{"formula": "Ba0.5Pb0.5Hf0.25Sn0.75O3/BaSnO3 heterojunction on a (001) Ba0.5Pb0.5Hf0.25Sn0.75O3 substrate", "xc": "an ML model of a dielectric-dependent hybrid with spin–orbit coupling", "remark": "this method failed a lab check", "ΔEv (first layer relative to the second layer) [eV]": 0.52}
{"formula": "amorphous Co60Sc34C6", "xc": "ML-r2SCAN", "remark": "a learned potential made the glass", "formation energy relative to the pure elements [eV/atom]": -0.08}
{"formula": "Ca6O8Si", "sg": "Fm-3m, #225", "case": "Si–Ca antisite pair, charge: 0", "xc": "ML-r2SCAN", "total energy change on exchanging the positions of two nearby atoms [eV]": 3.65}
{"formula": "Ca2Li10O7", "sg": "P-3m1, #164", "xc": "ML-r2SCAN", "εs": 10.2}
{"formula": "CsHoTe3Zn", "sg": "Cmcm, #63", "case": "lithium atom occupying a zinc lattice site, at the chemical potential limit most favorable to the defect", "xc": "ML-r²SCAN+rVV10 with HSE06 band edges", "remark": "further charges may be stable", "formation energy for EF in the middle of the band gap [eV]": -0.42}
{"formula": "B2BaO8Si2", "sg": "Pnma, #62", "case": "at a temperature of 300 K", "xc": "ML-r2SCAN", "kL (no isotope scattering) [W/m·K]": 4.8}
{"formula": "BaSb/a-SiO2", "xc": "ML-r2SCAN", "remark": "a learned potential made the glass; this method failed a lab check", "effective workfunction Φ_eff [eV]": 2.98}
{"formula": "a-Hf0.42Zn0.4Lu0.18O1.51", "xc": "ML-r2SCAN", "remark": "a learned potential made the glass", "static dielectric constant ε0": 16.7}